# Machine-learning estimates for real and hypothetical materials (not simulated directly)

[ML-r2SCAN+rVV10] Ti–C–N–H glass (24 at.% Ti, 32 at.% C, 19 at.% N and 25 at.% H, 2.281 g/cm3) (remark: a learned potential made the glass): Young's modulus = 176 GPa
[ML-r2SCAN+rVV10] Si-Y-Al-O-N glass (cation ratio Si:Y:Al = 42:40:18, N/(N+O) = 0.32) (remark: a learned potential made the glass): Young's modulus = 125 GPa
[ML-r2SCAN+rVV10] bismuth aluminum oxide glass (Al/(Bi+Al) = 0.34) (remark: a learned potential made the glass): Young's modulus = 58 GPa
[ML-r2SCAN+rVV10] amorphous W88Si12 oxide (remark: a learned potential made the glass): Young's modulus = 39.4 GPa
[ML-r2SCAN+rVV10] Si0.45K0.36B0.14Na0.05Ox glass (remark: a learned potential made the glass): Young's modulus = 32.2 GPa
[ML-r2SCAN+rVV10] TiTaOx glass (Ti:Ta = 84:16) (remark: a learned potential made the glass): Young's modulus = 117 GPa
[ML-r2SCAN+rVV10] amorphous Si83C6O11 at 2.451 g/cm³ (remark: a learned potential made the glass): Young's modulus = 125 GPa
[ML-r2SCAN+rVV10] In–P–Te glass (26 at.% In, 13 at.% P and 61 at.% Te) (remark: a learned potential made the glass): Young's modulus = 24.2 GPa
[ML-DFT-r2SCAN] Fe–Co–Al glass (47 at.% Fe, 38 at.% Co and 15 at.% Al) (remark: a learned potential made the glass; the modulus is about 15% above a fully relaxed glass's): Young's modulus = 153 GPa
[ML-r2SCAN+rVV10] Al-Si-La-O-N glass (cation ratio Al:Si:La = 55:33:12, N/(N+O) = 0.5) (remark: a learned potential made the glass): Young's modulus = 161 GPa
[ML-r2SCAN+rVV10] Si0.58Zr0.21Ca0.17In0.04Ox glass (remark: a learned potential made the glass): Young's modulus = 77 GPa
[ML-r2SCAN+rVV10] Pb0.62Ti0.38Ox glass (remark: a learned potential made the glass): Young's modulus = 43.0 GPa